Estimates for ideal, clean interfaces

ML-estimated r2SCAN+rVV10 predicts that F-43m SiC(100) on P42/mnm FeGa3(001) has an interfacial work of separation of 4.17 J m⁻².
ML-estimated r2SCAN+rVV10 predicts that zinc orthostannate (010) [spinel (110)] on a silver copper sulfide (010) substrate has an interfacial work of separation of 0.98 J m⁻².
ML-estimated r2SCAN+rVV10 predicts that calcium fluoride (111) on a NaHoS2(0001) substrate has an interfacial work of separation of 0.49 J m⁻².
ML-estimated r2SCAN+rVV10 predicts that V3B4(112) on a PtSb(10-11) substrate has an interfacial work of separation of 2.93 J m⁻².
ML-estimated r2SCAN+rVV10 gives tungsten disilicide (101) on a scandium trialuminide (100) substrate an interfacial work of separation of 2.84 J m⁻².
ML-estimated r2SCAN+rVV10 predicts that Pm-3m CoGa(110) on R-3m RbLaS2(10-14) (remark: this method failed a lab check: work of separation) has an interfacial work of separation of 0.75 J m⁻².
ML-estimated r2SCAN+rVV10 predicts that the platinum(001)/lead fluoride (110) interface (remark: this method failed a lab check: a work of adhesion's change between two substrates) has an interfacial work of separation of 0.7 J m⁻².
ML-estimated r2SCAN+rVV10 predicts that strontium cyanamide (01-12) on a Si2CN4(100) substrate has an interfacial work of separation of 0.94 J m⁻².
ML-estimated r2SCAN+rVV10 gives TiAlN2(001) [rock salt (100)] on a molybdenum diboride (10-11) substrate an interfacial work of separation of 3.19 J m⁻².
ML-estimated r2SCAN+rVV10 predicts that YPd3(111) on a Ta5Ge3(101) substrate has an interfacial work of separation of 3.33 J m⁻².
ML-estimated r2SCAN+rVV10 gives lanthanum monosulfide (100) on a HoMg(100) substrate an interfacial work of separation of 1.25 J m⁻².
ML-estimated r2SCAN+rVV10 gives niobium ditelluride (20-1) on a vanadium pentoxide (001) substrate (remark: this method failed a lab check: work of separation) an interfacial work of separation of 0.32 J m⁻².
ML-estimated r2SCAN+rVV10 gives cesium(110) on a molybdenum digermanide (001) substrate an interfacial work of separation of 1.27 J m⁻².
ML-estimated r2SCAN+rVV10 gives Nb3B4(001) on a CaPdF6(11-20) substrate (remark: this method failed a lab check: work of separation) an interfacial work of separation of 5.01 J m⁻².
ML-estimated r2SCAN+rVV10 predicts that P213 PtAl(100) on P63mc CdS(11-20) (remark: this method failed a lab check: work of separation) has an interfacial work of separation of 1.37 J m⁻².
ML-estimated r2SCAN+rVV10 gives calcium carbonate (10-14) on a CaZnF4(001) substrate an interfacial work of separation of 0.87 J m⁻².
ML-estimated r2SCAN+rVV10 gives MnPd(110) on a molybdenum diphosphide (111) substrate an interfacial work of separation of 2.69 J m⁻².
ML-estimated r2SCAN+rVV10 gives Ti6Ge5(110) on a Cr3C(010) substrate an interfacial work of separation of 4.93 J m⁻².
ML-estimated r2SCAN+rVV10 gives arsenic(0001) on a cubic lanthanum(111) substrate an interfacial work of separation of 1.72 J m⁻².
ML-estimated r2SCAN+rVV10 gives hexagonal cobalt(10-11) on a Cu3AsS4(010) substrate (remark: this method failed a lab check: work of separation) an interfacial work of separation of 2.51 J m⁻².
ML-estimated r2SCAN+rVV10 predicts that strontium oxide (100) on a strontium metasilicate (11-1) substrate has an interfacial work of separation of 0.48 J m⁻².
ML-estimated r2SCAN+rVV10 predicts that Ce(111) on Ta2O5(111) (B-type pentoxide structure) (remark: this method failed a lab check: a work of adhesion's change between two substrates) has an interfacial work of separation of 2.14 J m⁻².
ML-estimated r2SCAN+rVV10 predicts that strontium sulfide (100) on a titanium disulfide (0001) substrate has an interfacial work of separation of 0.44 J m⁻².
ML-estimated r2SCAN+rVV10 predicts that erbium(0001) on a Pt2Si3(0001) substrate has an interfacial work of separation of 3.79 J m⁻².